Values estimated by a neural network for known or invented materials:

ML-HSE06 run on SnCuVS3 (space group Cmcm, no. 63) finished: electronic permittivity = 12.5
ML-r2SCAN and r2SCAN+rVV10 run on LaAm7Pt4O20 (space group P4_2/m, no. 84) finished: electronic permittivity = 6.93
ML-r2SCAN and r2SCAN+rVV10 run on Cs3SiSe3 (space group C2/m, no. 12) finished: electronic permittivity = 3.94
ML-r2SCAN run on B15AsSe16 (space group Cm) finished: electronic permittivity by r2SCAN = 7.43
ML-HSE06 run on La3AsO7 (space group C222_1, no. 20) finished: electronic permittivity = 4.00
ML-HSE06, on the structure from r2SCAN run on MgZnCu2P4O14 (space group C2) finished: electronic permittivity = 2.93
ML-HSE06 run on Na6Ce4Bi3B3O18 (space group P-1, no. 2) finished: electronic permittivity = 3.63
ML-HSE06 run on Na2Li8O5 (space group I4/mmm, no. 139) finished: electronic permittivity = 2.64
ML-r2SCAN+U and HSE06 run on MgHf3O8 (space group C2/c) finished: electronic permittivity = 4.01
ML-r2SCAN run on BaSr2Ga6Ge3S18 (space group I-4m2, no. 119) finished: electronic permittivity = 4.96
ML-r2SCAN+U and HSE06 run on CrV2WO6 (space group R3, no. 146) finished: electronic permittivity = 6.68
ML-r2SCAN and HSE06 run on La2MoO6 (space group I-42m, no. 121) finished: electronic permittivity = 3.66
ML-r2SCAN+U and HSE06 run on LaYO2Br2 (space group P4mm, no. 99) finished: electronic permittivity = 4.06
ML-r2SCAN run on MoSi2O7 (space group Cc, no. 9) finished: electronic permittivity = 2.81
ML-HSE06 run on Ag3AsO4 (space group C2/c) finished: electronic permittivity = 4.18
ML-r2SCAN run on Li2MgTlSbP2 (space group Fm-3m, no. 225) finished: electronic permittivity = 14.6
ML-r2SCAN run on Rb4Si4Se5S5 (space group Cmm2, no. 35) finished: electronic permittivity by r2SCAN = 3.73
ML-r2SCAN run on Li4ZnTeO6 (space group C2) finished: electronic permittivity = 3.37
ML-HSE06 run on IrClF3 (space group P1, no. 1) finished: electronic permittivity = 4.12
ML-r2SCANh run on HgW2Se2S2 (space group P-1) finished: electronic permittivity = 11.1
ML-r2SCAN run on HoY3O6 (space group Ia-3, no. 206) finished: electronic permittivity = 3.76
ML-HSE06 run on Al8ZnPb3S15O (space group P-1, no. 2) finished: electronic permittivity = 5.08
ML-r2SCAN+U+rVV10 and HSE06 run on Er2Co(SO4)2(TeO3)2 (space group P-1, no. 2) finished: electronic permittivity = 3.19
ML-PBEsol run on Sc4Ti3O12 (space group R-3) finished: electronic permittivity = 6.47
ML-r2SCAN run on TlBiTeSe (space group C2, no. 5) finished: electronic permittivity by r2SCAN = 20.1
ML-r2SCAN and r2SCAN+rVV10 run on ZnGa2Te2S2 (space group P63mc) finished: electronic permittivity = 7.56
ML-r2SCAN run on FrLiTlGaF6 (space group F-43m, no. 216) finished: electronic permittivity by r2SCAN = 2.73
ML-HSE06 run on RbAu(SO4)2 (space group C2/m, no. 12) finished: electronic permittivity = 2.82
ML-HSE06 run on CdCN2 (space group I-42d, no. 122) finished: electronic permittivity = 3.54
ML-r2SCAN run on Mg5Al2In12Si5As4P20 (space group I-42m, no. 121) finished: electronic permittivity by r2SCAN = 8.9
ML-r2SCAN and r2SCAN+rVV10 run on ScNb2Bi3S15 (space group P-6, no. 174) finished: electronic permittivity = 8.2
ML-r2SCANh run on AgSO3 (space group P321, no. 150) finished: electronic permittivity = 2.86